Estimates for ideal, clean interfaces

| compound | method | remark | work of separation [J/m2] |
|---|---|---|---|
| Pd$_{4}$Se(100) (P-42$_{1}$c) deposited on LiBr(100) (Fm-3m) | surrogate r2SCAN+rVV10 | this method failed a lab check: work of separation | 0.79 |
| PbTi$_{3}$O$_{7}$(100) (P2$_{1}$/m) deposited on BeSe(110) (F-43m) | surrogate r2SCAN+rVV10 | - | 0.36 |
| Cmcm BaPd(010) on R-3c TeO3(01-12) | surrogate r2SCAN+rVV10 | this method failed a lab check: work of separation | 3.39 |
| NbIr$_{3}$(110) (Pm-3m) deposited on ZnGeAs$_{2}$(110) (I-42d) | surrogate r2SCAN+rVV10 | this method failed a lab check: work of separation | 3.61 |